Formula  Space group  Functional  Predicted electronic band gap [eV]
tetragonal NiGe2B3PO12  #119  ML-G0W0 with spin-orbit coupling  6.3
triclinic Ba3La3Fe4SbO15  #2  ML-HSE06  2.0
rhombohedral BaZn3O4  #166  ML-G0W0 with spin-orbit coupling  3.0
triclinic Hf4FeSb2I3O20  #1  ML-HSE06  2.8
monoclinic Sr2PtI  #11  ML-HSE06  0.0
tetragonal PbCu15VGa8Ag7Te32  #81  ML-HSEsol  0.0
monoclinic HgZn2In4Te9  #5  ML-HSE06  1.4
monoclinic Cu3SeF8  #8  ML-HSE06  0.3
monoclinic Ca2ScUS6  #14  ML-HSE06  2.6
rhombohedral Si3C2SeS  #167  ML-HSE06  1.9
KLuZnTe3  Cmcm  ML-HSE06  2.0
SrHf2As2  R-3m  ML-HSE06  0.0